Provenance: each value below was estimated by a machine-learned model emulating the named method, and none was calculated or measured. Some random noise has been added.

The ML-r2SCAN prediction for the interface segregation energy (lowest-energy interface site minus semiconductor bulk site) of a substitutional Al atom at an interface site in the AuCu3 (relaxed from COD 9013496)/Si(001) stack (remark: an idealized interface) is -1.0 eV.
In ML-r2SCAN, the dopant segregation energy associated with a single Ru interstitial at the buried interface of YPt2 (relaxed from COD 2310882)-covered Si(001) (remark: an idealized interface) is about -2.5 eV.
The ML-r2SCAN prediction for the interface segregation energy (lowest-energy interface site minus semiconductor bulk site) of a single Si atom replacing Ge located at the Ge(110)/CaGe boundary (remark: an idealized interface) is 0.2 eV.
Estimated interface segregation energy (lowest-energy interface site minus semiconductor bulk site) for a single C interstitial at the plane of contact between LaCu2 and SiGe(001) (remark: an idealized interface) (ML-r2SCAN): about -2.38 eV.
The predicted segregation energy (energy change on moving the dopant from inside the semiconductor to its most stable interface site) for Mg occupying one Si site at the interface that Si(001) forms with La5Si3 (remark: an idealized interface), using ML-r2SCAN, is -2.7 eV.
Applied to Hf2Au on Si(110) with a single Ni interstitial at the interface (remark: an idealized interface), ML-r2SCAN gives the interfacial segregation energy (energy at the preferred interface site, taking the semiconductor interior as zero) as -2.03 eV.
Within the ML-r2SCAN approximation, the interface segregation energy (lowest-energy interface site minus semiconductor bulk site) for an interstitial W atom at an interface site in the Ti3Cu4/Si(001) stack (remark: an idealized interface) takes the value -2.4 eV.
Note that the ML-r2SCAN interfacial segregation energy for one Ni atom in an interstitial position in the interfacial region of WGe2 (MoSi2 type)/Ge(111) (remark: an idealized interface) is -1.3 eV.
With the ML-r2SCAN functional, the interfacial segregation energy for an interface between ScCu and Si(001) containing the As-on-Si substitution (remark: an idealized interface) works out to -0.6 eV.
Evaluating the interfacial dopant segregation energy for an interstitial vanadium atom located at the Si(001)/Ni3Sn4 (relaxed from COD 2106093) boundary (remark: an idealized interface) with ML-r2SCAN gives about -1.95 eV.
Applied to an interface between Hf5Ge3 (Mn5Si3 type) and Si(110) containing one Hf atom in an interstitial position (remark: an idealized interface), ML-r2SCAN gives the segregation energy (final minus initial energy as the dopant leaves the semiconductor interior for the best interface site) as -4.1 eV.
With the ML-r2SCAN functional, the bulk-to-interface transfer energy (dopant energy at the best interface site minus that in the semiconductor) for the HfIr3/Si(001) interface with interstitial B (remark: an idealized interface) works out to -3.30 eV.
Result for Te occupying one Si site in the interfacial region of amorphous Sc0.9Hf0.1O1.55/Si(001) (remark: an idealized interface; a learned potential made the glass), ML-r2SCAN level, interfacial segregation energy (energy at the preferred interface site, taking the semiconductor interior as zero): about -0.8 eV.
